# Values estimated by a neural network for possibly hypothetical materials

| Compound | Space group | Theory | Result |
|---|---|---|---|
| Au14CoCrO16 | Pmmm | ML-r²SCAN+U | plasma frequency 1.7 eV |
| LaTaCo6B4 | Pmmm | ML-r²SCAN | plasma frequency 2.9 eV |
| HfZrBiP | P-3m1 | ML-r²SCAN | plasma frequency 2.4 eV |
| CaAs2 | Pnma | ML-r²SCAN | plasma frequency 1.1 eV |
| HfNiAl | P-62m | ML-r²SCAN, from the Fermi surface | mean plasma frequency 3.1 eV |
| TiZrNi | Fmm2 | ML-r²SCAN | plasma frequency 2.4 eV |
| NiAgAl2 | Fm-3m | ML-r²SCAN, from the Fermi surface | mean plasma frequency 7.2 eV |
| N4Zn5 | I4/mmm | ML-r²SCAN | plasma frequency 2.9 eV |
| Y2Mg2U2FeS | P4/mmm | ML-r²SCAN+rVV10 | plasma frequency 2.3 eV |
| SrPd3Ge2 | Imma | ML-r²SCAN | plasma frequency 3.4 eV |
| Cu3AsSnO2 | R-3m | ML-r²SCAN | plasma frequency 2.9 eV |
| Zr10Al3In2GeRh13 | P3m1 | ML-r²SCAN | plasma frequency 2.4 eV |